Rough figures, taken from calculations and perturbed at random

* 4H-SiC, scandium substitutional on silicon next to an aluminum substitutional on silicon: approximate HSE06 transition level above valence band (0/-1) 0.58 eV
* β-Ga2O3 (C2/m), Hf on Ga's site next to S on O's site: approximate HSE06 transition level above valence band (+3/+1) 1.56 eV
* Si₂N₂O (#36), vacancy on the oxygen sublattice next to a boron substitutional on silicon: approximate HSE06 (remark: the host may rearrange around B_Si–v_O(-3); B_Si–v_O(-3) may not be converged; at or just beyond a band edge in HSE06) transition level above valence band (-1/-3) 6.74 eV
* θ-Al₂O₃ (#12), vacancy on the oxygen sublattice next to a fluorine substitutional on oxygen: approximate HSE06 transition level above valence band (+1/0) 5.75 eV
* diamond-cubic Ge, carbon substitutional next to a carbon substitutional: approximate HSE06 transition level above valence band (0/-1) 0.36 eV
* zinc-blende GaAs (F-43m), Cu on Ga's site: approximate HSE06 transition level above valence band (0/-1) -0.51 eV
* molybdenite (MoS₂) (#194), vacancy on the molybdenum sublattice: approximate HSE06 (remark: v_Mo(-3) may not be converged) transition level above valence band (-2/-3) 1.56 eV
* rhombohedral perovskite LaAlO₃, vacancy on the oxygen sublattice next to a hafnium substitutional on aluminum: approximate HSE06 transition level above valence band (+2/+1) 3.17 eV